| crystal | space group | theory | formation enthalpy [eV/atom] |
|---|---|---|---|
| Ca9 Pt10 S3 Se2 Y6 | No. 187 | ML-r2SCAN | -1.49 |
| Ge1 La1 N1 Sr2 | No. 156 | ML-r2SCAN | -0.88 |